Estimates for ideal, clean interfaces

{"compound": "Pm3̄m VIr₃(111) covered by Fd3̄m YPt₂(111)", "method": "estimated r2SCAN+rVV10", "interfacial work of separation [J m⁻²]": 4.26}
{"compound": "I4/mmm K₂MgH₄(001) covered by P6₃/mmc CuAlO₂(101̄0)", "method": "estimated r2SCAN+rVV10", "interfacial work of separation [J m⁻²]": 0.43}
{"compound": "P3̄m1 CaZn₂P₂(0001) covered by P3̄m1 SrMg₂N₂(101̄1)", "method": "estimated r2SCAN+rVV10", "interfacial work of separation [J m⁻²]": 0.88}
{"compound": "Fdd2 Au2O3(110) on R-3m RbNdSe2(0001)", "method": "estimated r2SCAN+rVV10", "interfacial work of separation [J m⁻²]": 0.96}
{"compound": "I4̄2d CuAlSe₂(110) covered by Im3̄m Nb(100)", "method": "estimated r2SCAN+rVV10", "remark": "this method failed a lab check: work of separation", "interfacial work of separation [J m⁻²]": 2.67}
{"compound": "Ti(0001)/molybdenum disilicide-structured WSi₂(101) interface", "method": "estimated r2SCAN+rVV10", "remark": "this method has passed no lab check, and failed one on pairs that react", "interfacial work of separation [J m⁻²]": 4.52}
{"compound": "I4̄2d ZnSnP₂(110) covered by I4/mmm Y₂BiO₂(001)", "method": "estimated r2SCAN+rVV10", "remark": "this method failed a lab check: work of separation", "interfacial work of separation [J m⁻²]": 2.36}
{"compound": "Im3̄m W(110) covered by Fd3̄m LuRh₂(110)", "method": "estimated r2SCAN+rVV10", "interfacial work of separation [J m⁻²]": 4.83}
{"compound": "P6₃/mmc Be(0001) covered by R3̄c Ni₃C(101̄4)", "method": "estimated r2SCAN+rVV10", "interfacial work of separation [J m⁻²]": 4.23}
{"compound": "P4₂/mnm MgH₂(101) covered by P6₃/mmc Ti₃SiC₂(0001)", "method": "estimated r2SCAN+rVV10", "remark": "this method failed a lab check: work of separation", "interfacial work of separation [J m⁻²]": 2.74}
{"compound": "P6/mmm NbAu2(10-10) on P-3m1 CaO2H2(0001)", "method": "estimated r2SCAN+rVV10", "remark": "this method failed a lab check: work of separation", "interfacial work of separation [J m⁻²]": 1.6}
{"compound": "P63/mmc Mo2GaC(0001) on Pm-3m K3AuO(100)", "method": "estimated r2SCAN+rVV10", "remark": "this method failed a lab check: work of separation", "interfacial work of separation [J m⁻²]": 0.95}
{"compound": "I4/mmm MoSi2(101) on P63/mmc Ti2InN(0001)", "method": "estimated r2SCAN+rVV10", "interfacial work of separation [J m⁻²]": 4.38}
{"compound": "P4/mbm Nb₃B₂(111) covered by P6/mmm FeSn(101̄0)", "method": "estimated r2SCAN+rVV10", "interfacial work of separation [J m⁻²]": 3.77}
{"compound": "Zn(0001)/Mn5Si3-structured Ti₅Si₃(101̄0) interface", "method": "estimated r2SCAN+rVV10", "remark": "this method has passed no lab check, and failed one on pairs that react", "interfacial work of separation [J m⁻²]": 2.13}
{"compound": "CuPd(110) on NaTaO3(120) (orthorhombic perovskite structure)", "method": "estimated r2SCAN+rVV10", "remark": "this method failed a lab check: a work of adhesion's change between two substrates", "interfacial work of separation [J m⁻²]": 0.78}